Estimates, from a fitted model

# ML-estimated θ_D [K]; ML-estimated volume per atom [Å³ per atom]; ML-estimated polycrystalline bulk modulus [gigapascals]; ML-estimated highest phonon frequency ω_max [cm⁻¹]
CaInMg, 260 27.4 39.3 236
Fe4Ge7, 420 14.14 135 294
Ba0.85Ir3.76P0.24As12, 300 19.21 133 331
K2TeS4, 200 28.5 16.8 402
Mg(MnGa)6, 390 14.71 98 299
Yb2As8S11, 210 23.5 27.1 383
PdCl4, 170 24.2 15.7 427
Hf12TaFe3Sb5, 260 20.0 133 249
tetragonal LiEuP (P4/nmm, #129), 320 21.6 44.5 337
LaSc4In12, 220 23.4 67 203
monoclinic Ta4Au3O16 (C2/m, #12), 290 13.31 97 873
Tb10Al3Fe, 210 26.8 52 209
Rh3Ga2Si3, 400 14.11 173 409
Zr3Si, 310 20.3 115 330
Au0.05Ga0.95Cl3, 150 29.2 8.9 434
K2BaSiSe2O2, 230 24.1 31.3 922
Mo0.1Pd0.9, 300 14.65 201 212
cubic Na0.47Ca0.53Cu3Ru4O12 (Im-3, #204), 520 10.14 226 677
GdSi3Rh, 360 16.92 122 422
Hf2.51Ni2Si0.49, 300 16.17 160 334
Lu0.98Y0.02Li0.68Si3.13, 410 17.61 85 449
Na0.9Sr0.1Sn3, 180 27.8 36.1 168
VMoTi (Im-3m), 370 15.48 170 303
Ce2Cr6Mg3S17Si, 370 19.16 80 473